{"compound": "amorphous Ti38La35Ta19Cu8", "method": "ML-r²SCAN", "remark": "a learned potential made the glass; the modulus is about 15% above a fully relaxed glass's", "Young's modulus [GPa]": 44.9}
{"compound": "amorphous W55Zr45", "method": "ML-r²SCAN", "remark": "a learned potential made the glass; the modulus is about 15% above a fully relaxed glass's", "Young's modulus [GPa]": 114}
{"compound": "amorphous Ta2O5/GeO2-doped SiO2 (14.9 mol% Ta2O5 and 6.9 mol% GeO2)", "method": "ML-r2SCAN+rVV10", "remark": "a learned potential made the glass", "Young's modulus [GPa]": 66}
{"compound": "amorphous In0.82Zn0.15Sn0.03O1.44", "method": "ML-r2SCAN+rVV10", "remark": "a learned potential made the glass", "Young's modulus [GPa]": 108}
{"compound": "amorphous Si0.77H0.23 (density 1.919 g/cm³)", "method": "ML-r2SCAN+rVV10", "remark": "a learned potential made the glass", "Young's modulus [GPa]": 70}
{"compound": "amorphous Si63Y37 oxynitride with 33% N", "method": "ML-r2SCAN+rVV10", "remark": "a learned potential made the glass", "Young's modulus [GPa]": 119}
{"compound": "amorphous Si0.13C0.66N0.21 (density 2.626 g/cm³)", "method": "ML-r2SCAN+rVV10", "remark": "a learned potential made the glass", "Young's modulus [GPa]": 276}
{"compound": "amorphous WO3-TiO2 (38 mol% TiO2, balance WO3)", "method": "ML-r2SCAN+rVV10", "remark": "a learned potential made the glass", "Young's modulus [GPa]": 50.2}
{"compound": "amorphous W75Al21Bi4 oxide", "method": "ML-r2SCAN+rVV10", "remark": "a learned potential made the glass", "Young's modulus [GPa]": 39.7}
{"compound": "amorphous Se77Ge13Sb10", "method": "ML-r2SCAN+rVV10", "remark": "a learned potential made the glass", "Young's modulus [GPa]": 14.4}
{"compound": "amorphous Si0.6Zr0.17Al0.16Ca0.07O1.37N0.32", "method": "ML-r2SCAN+rVV10", "remark": "a learned potential made the glass", "Young's modulus [GPa]": 105}
{"compound": "amorphous Te66Al34", "method": "ML-r2SCAN+rVV10", "remark": "a learned potential made the glass", "Young's modulus [GPa]": 25.9}
{"compound": "amorphous Ti64Hf36 oxide", "method": "ML-r2SCAN+rVV10", "remark": "a learned potential made the glass", "Young's modulus [GPa]": 133}
{"compound": "amorphous Si60Ge20Sb12Te8", "method": "ML-r2SCAN+rVV10", "remark": "a learned potential made the glass", "Young's modulus [GPa]": 74}
{"compound": "amorphous Ga34Se66", "method": "ML-r2SCAN+rVV10", "remark": "a learned potential made the glass", "Young's modulus [GPa]": 29.3}
{"compound": "amorphous Te71S17As12", "method": "ML-r2SCAN+rVV10", "remark": "a learned potential made the glass", "Young's modulus [GPa]": 18.4}